Crystal & Symmetry & Case & Functional & Remark & Result \\
\hline
Rh$_3$Ir/amorphous HfO$_2$ gate stack & - & - & ML-r2SCAN & a learned potential made the glass & work of separation with slabs frozen at the interface geometry 1.74 J m⁻² \\
Ba2Ag2MgO2Se2 & I4/mmm & Ag migration by the vacancy mechanism, charge: 1, path: the easiest & ML-HSE06 on a learned potential's paths & - & diffusion energy barrier 0.12 eV \\
TaSiO$_x$N$_y$ glass (Ta:Si = 53:47, O:N = 61:39) & - & - & an ML model of a learned potential & - & density (d) 5.54 g cm⁻³ \\
amorphous Sn13Ge3S84 & - & - & ML-r2SCAN+D3 & a learned potential made the glass & energy of formation -0.08 eV/atom \\
triclinic Ga$_4$CoBi$_5$O$_{15}$ & P1 & - & ML-HSE06 & - & estimated energy gap 3.00 eV \\
hexagonal Sc$_2$PdBaO$_6$ & P6$_3$/mcm & - & ML-r2SCAN+rVV10 & - & CBM effective mass 5.1 m₀ \\
orthorhombic Fe$_2$Nb$_8$Hf$_{12}$C$_9$ & Aea2 & - & ML-r2SCAN, quasi-harmonic to first order & - & r2SCAN-calculated average linear thermal expansivity at T = 300 K 5.6 ppm/°C \\
cubic ScAgS$_2$ & Fd$\bar{3}$m & - & ML-HSE06 & - & estimated energy gap 2.06 eV \\
CaZr$_{0.25}$Ti$_{0.75}$O$_3$–K$_{0.5}$Na$_{0.5}$Ta$_{0.25}$Nb$_{0.75}$O$_3$ heterointerface on SrTiO$_3$(001) & - & - & an ML model of a dielectric-dependent hybrid + spin-orbit coupling & this method failed a lab check & conduction band offset (K$_{0.5}$Na$_{0.5}$Ta$_{0.25}$Nb$_{0.75}$O$_3$ relative to CaZr$_{0.25}$Ti$_{0.75}$O$_3$) -0.78 eV \\
tetragonal Pt$_4$TiCa$_2$Si$_3$ & P$\bar{4}$m2 & - & ML-r2SCAN & - & plasma frequency 2.95 eV \\
IrSn on an InGaP$_2$ (001) substrate & - & - & ML-r2SCAN & - & interface energy per unit area 0.63 J m⁻² \\
Ba3Y4Ge4 & Cmcm & (010) surface & ML-r2SCAN & - & work function φ 2.00 eV \\
NbYAlO$_x$N$_y$ glass (Nb:Y:Al = 44:41:15, O:N = 60:40) & - & - & ML-r2SCAN+rVV10 & a learned potential made the glass & mass per unit volume 5.08 g cm⁻³ \\
amorphous Ge22Si56Se22 & - & - & ML-HSE06 & a learned potential made the glass & estimated E$_{gap}$ (excl. tail states) 1.90 eV \\
trigonal ScAgP$_2$Se$_6$ & P$\bar{3}$1c & point defect Al$_{i}$, in the growth that favours it most & ML-r2SCAN+rVV10 with HSE06 band edges & further charges may be stable & energy of defect formation with the Fermi level at the gap centre 2.55 eV \\
rhombohedral Ba$_4$Sr$_2$OF$_{10}$ & R$\bar{3}$m & - & ML-HSE06 & - & estimated energy gap 5.39 eV \\
Ti$_{0.32}$Nb$_{0.31}$Y$_{0.29}$Zr$_{0.08}$O$_{2.01}$ glass & - & - & ML-r2SCAN+rVV10 & a learned potential made the glass & mass per unit volume 4.78 g cm⁻³ \\
monoclinic Ge$_5$TeSe$_4$(010) surface & Pm & - & ML-r2SCAN & - & surface energy σ 0.20 J m⁻² \\
Ir & Fm-3m & dilute S solute & ML-r2SCAN & - & solution enthalpy referenced to the pure solute element 2.83 eV \\
tetragonal Hf$_2$Na$_4$Si$_3$O$_{12}$ & P$\bar{4}$2$_1$m & - & ML-r2SCAN & without LO-TO splitting & maximum zone-center phonon frequency (no LO-TO splitting) 1093 cm⁻¹ \\
Ga2Ag2Se3 & R-3m & - & ML-r2SCAN & - & plasma frequency 2.70 eV \\
V(PO4)F & P3m1 & - & ML-r2SCAN+U & without LO-TO splitting & maximum zone-center phonon frequency (no LO-TO splitting) 1156 cm⁻¹ \\
tetragonal W$_2$PbCaO$_8$ & I$\bar{4}$ & - & ML-HSE06 & - & estimated energy gap 4.50 eV \\
monoclinic Ti$_3$ZrHf$_4$Na$_4$O$_{18}$ & Pm & - & ML-HSE06 & - & estimated energy gap 4.68 eV \\